Estimated by a model fitted to DFT

* monoclinic ordered Hf0.5Zr0.5O2 (Pc, monoclinic), Mg–Cu complex (MgZr–CuZr), alloy in an ordered configuration: estimated HSE06 (remark: shallow levels aren't counted) (4-/5-) transition level above the valence band 3.46 eV
* θ-Al2O3, interstitial Sb (Sb_{i}) diffusion, +3 charge state: ML-estimated HSE06 migration barrier 1.39 eV
* Co (P63/mmc), La migration by the vacancy mechanism, hcp, on Co's site, paired with a vacancy of Co: ML-r2SCAN migration barrier 1.45 eV
* polar orthorhombic HfO2 (Pca21, orthorhombic), Sn–C complex (SnHf–CO): surrogate HSE06 Eb (neutral pair from neutral constituents, isolated defects minus complex) 0.95 eV
* bulk 2H-WS2, interstitial La (La_{i}) diffusion, +3 charge state: ML-predicted HSE06 migration barrier 1.58 eV
* monoclinic InGaZnO4 (P2/m, monoclinic), Nb–In complex (NbIn–InO), alloy in an ordered configuration: ML-HSE06 (remark: shallow levels aren't counted) (7+/5+) transition level above the valence band 0.6 eV
* h-BN (P63/mmc), Ca on B's site next to In on B's site: ML-estimated HSE06 (remark: shallow levels aren't counted) (2+/+) double donor level above the valence band 0.06 eV
* zincblende GaSb, diffusion of the Nb_{Ga}-V_{Ga} complex, +1 charge state: ML-predicted r2SCAN migration barrier 1.72 eV
* α-GaN, Ti–Mo complex (TiGa–MoGa): ML-HSE06 (remark: shallow levels aren't counted) (4+/3+) transition level above the valence band 0.32 eV
* 4H-SiC (P63mc, hexagonal), Cl–O complex (Cl_{i}–O_{C}): surrogate HSE06 Eb ((O_{C}-Cl_{i}) (q = -1) formed from O_{C} (q = 0) + Cl_{i} (q = -1), isolated defects minus complex) 1.92 eV
* wurtzite AlN (P63mc, hexagonal), Li–Sc complex (Li_{i}–Sc_{Al}): ML-estimated HSE06 Eb ((Sc_{Al}-Li_{i}) (q = -1) formed from Sc_{Al} (q = 0) + Li_{i} (q = -1), isolated defects minus complex) 0.85 eV
* α-quartz SiO2 (P3221, trigonal), P–Cu complex (PO–CuSi): ML-estimated HSE06 Eb ((Cu_{Si}-P_{O}) (q = +2) formed from Cu_{Si} (q = 0) + P_{O} (q = +2), isolated defects minus complex) 7.73 eV